Estimates, from a fitted model

For each compound: ML-estimated band gap [electron volts]; ML-estimated Debye temperature θ_D [K]; ML-estimated highest phonon frequency [cm-1]; ML-estimated Young's modulus [GPa]
Rb2SiBr1.15Cl4.85: 5.0 160 484 16.0
Mo0.88Sn0.12S2: 1.6 300 474 89
copper diiodide (CuI2): 1.5 130 184 22.9
BeH8SeO8: 5.9 350 3032 30.0
BeMgGeS4: 3.1 390 554 79
Gd2Sn2S2O5: 2.8 370 606 150
Ba4Zn2In4Se3S9: 2.9 220 375 54
CsBaSbS4: 2.7 160 401 23.2
Cu3NbS3.51Se0.49: 2.5 290 436 65
AlNdSe3: 2.0 250 351 72
Hf2SiSn2Se4S4: 1.5 200 469 44.9
Er0.2La0.8N (Fm-3m, cubic): 1.3 370 433 177
La3GaCuSe10Bi2: 1.0 210 243 61
LuCoSe3: 0.48 230 238 85
Ga1.98Fe0.02O3: 4.7 560 764 223
Ni0.4Co0.6Sb3: 0.16 270 261 128
MgPS2.3Se0.7 (R-3, rhombohedral): 3.3 260 584 47.1
Ni0.9Nb0.1O (R-3m, rhombohedral): 3.2 570 598 216
LaSe0.24S1.76: 2.2 290 362 89
Rb3Ag4IBr6: 2.8 130 168 19.7
Cu0.5In0.71Se3.29 (P1, triclinic): 1.2 180 245 35.5
Hf0.13Zr1.87S3.02Se0.98: 1.5 250 336 61
Ba3AlTe4Cl (Pnma): 2.6 170 318 39.4
KLaSnS4: 2.7 200 367 34.1